{"formula": "Ti35N36", "sg": "P-31m, trigonal", "xc": "ML-r²SCAN, quasi-harmonic to first order", "mean linear thermal expansion at 300 K by r2SCAN [10⁻⁶/K]": 7.4}
{"formula": "Sr3Ga4O9", "sg": "Cmm2, orthorhombic", "case": "single Sr ↔ Ga site swap, charge: 0", "xc": "ML-r²SCAN", "energy to exchange two nearby atoms [eV]": 2.83}
{"formula": "cubic ScAl3(100) with a rhombohedral PdCoO2(0001) overlayer", "xc": "ML-r²SCAN+rVV10", "remark": "this method failed a lab check", "work of separation [J/m²]": 5.63}
{"formula": "SiGe(001)/YAg interface", "xc": "ML-r²SCAN", "interface energy [J/m²]": -0.83}
{"formula": "VPd4Pt4", "sg": "I4/mmm, tetragonal", "xc": "ML-r²SCAN", "plasma frequency [eV]": 4.94}
{"formula": "non-crystalline TaNiB (atomic ratio Ta:Ni:B = 64:26:10)", "xc": "ML-r²SCAN", "remark": "a learned potential made the glass", "density [g/cm³]": 14.63}
{"formula": "AsRuOs(010) surface", "sg": "Cmcm, orthorhombic", "xc": "ML-r²SCAN", "surface energy [J/m²]": 0.82}
{"formula": "diamond(111)/YS interface", "xc": "ML-r²SCAN with HSE06 band edges", "remark": "this method failed a lab check", "electron barrier [eV]": 4.24}
{"formula": "rock-salt NaH(100) contacted by orthorhombic Hf3AlN(001)", "xc": "ML-r²SCAN+rVV10 with HSE06 band edges", "remark": "this method failed a lab check", "electron barrier [eV]": 0.94}
{"formula": "Hf18.8Sc17.4O63.8 glass", "xc": "ML-r²SCAN with HSE06's shift", "remark": "a learned potential made the glass; this method failed a lab check", "estimated Tauc gap [eV]": 5.43}
{"formula": "ScGaAg", "sg": "Cmcm, orthorhombic", "xc": "ML-r²SCAN", "plasma frequency [eV]": 4.04}
{"formula": "C10H12ClNO3", "sg": "P-1, triclinic", "xc": "ML-r²SCAN", "hole mass [m_e]": 9.9}
{"formula": "AuZn on InAs(001)", "xc": "ML-r²SCAN", "interface energy [J/m²]": 0.62}
{"formula": "Sc7InAg16I8O48", "sg": "R-3, rhombohedral", "xc": "ML-r²SCAN", "shear modulus [GPa]": 46.5}
{"formula": "non-crystalline CaGe (atomic ratio Ca:Ge = 66:34)", "xc": "ML-r²SCAN+rVV10", "remark": "a learned potential made the glass", "Young's modulus [GPa]": 34.8}
{"formula": "Sr2(OH)2IBr", "sg": "Cm, monoclinic", "xc": "ML-r²SCAN", "shear modulus [GPa]": 12.6}
{"formula": "ZnSe(001)/VB2 interface", "xc": "ML-r²SCAN", "interface energy [J/m²]": 1.70}
{"formula": "AgMgGaF6", "sg": "P-31c, trigonal", "xc": "ML-r²SCAN", "electronic permittivity": 2.20}
{"formula": "monoclinic InGa3N4(010) [wurtzite (11-20)]/rhombohedral Sb2Te3(0001) junction", "xc": "ML-r²SCAN+rVV10 with HSE06 band edges", "valence offset (film less substrate) [eV]": -0.83}
{"formula": "In0.25Ga0.75N/Al0.1875Ga0.8125N heterojunction grown on GaN(0001)", "xc": "ML-HSE06 + spin-orbit coupling", "remark": "this method failed a lab check", "electron barrier from the first layer into the second [eV]": 0.89}
{"formula": "Ra5Nb12W18", "sg": "P-6m2", "xc": "ML-r²SCAN", "bulk modulus [GPa]": 85}
{"formula": "Bi(0001) on SrHfO3(001) (orthorhombic perovskite structure)", "xc": "ML-r²SCAN+rVV10 with HSE06 band edges", "electron barrier [eV]": 2.53}
{"formula": "VIr3 on α-Ga2O3(0001)", "xc": "ML-r²SCAN with HSE06 band edges", "remark": "this method failed a lab check", "electron barrier [eV]": 0.89}
{"formula": "a-B11Nb65Si15Ti9", "xc": "ML-r²SCAN", "remark": "a learned potential made the glass", "density [g/cm³]": 7.13}
{"formula": "BaAgAsO4(112) surface", "sg": "Cmcm, orthorhombic", "case": "from the bulk band edges", "xc": "ML-HSE", "ionization potential [eV]": 6.38}
{"formula": "NpZrO4", "sg": "I4_1/amd, tetragonal", "xc": "ML-HSE", "estimated band gap [eV]": 3.16}
{"formula": "MnCuZnSb2", "sg": "Pnma, orthorhombic", "xc": "ML-r²SCAN+rVV10", "formation energy [eV per atom]": -0.04}
{"formula": "SiCuSeH(102) surface", "sg": "P4/nmm, tetragonal", "case": "from the bulk band edges", "xc": "ML-r²SCAN", "ionization potential [eV]": 4.83}
{"formula": "C10H10Cl2CoN2O2", "sg": "C2/c, monoclinic", "xc": "ML-r²SCAN+rVV10", "hole mass [m_e]": 17.2}
{"formula": "digallium trisulfide (Ga2S3)", "sg": "Cmc2_1, orthorhombic", "case": "temperature: 300 K", "xc": "ML-r²SCAN", "isotopically pure lattice thermal conductivity [W/(m K)]": 9.7}
{"formula": "NaLa3Y2Se8", "sg": "I-4, tetragonal", "xc": "ML-r²SCAN+rVV10", "hole mass [m_e]": 0.80}
{"formula": "hexagonal PbI2(0001) [4H polytype] contacted by tetragonal Mo3B2(100)", "xc": "ML-r²SCAN+rVV10 with HSE06 band edges", "remark": "this method failed a lab check", "electron barrier [eV]": 0.02}